ML-r2SCAN gives AuYAgS4 (space group Imma) a stiffness coefficient c$_{44}$ of 15.7 GPa.